Machine-learning estimates, not calculations

estimated r2SCAN+rVV10 run on P6/mmm LaZn5(10-10) on Pnma MoGe2(001) finished: W_sep = 2.8 J/m2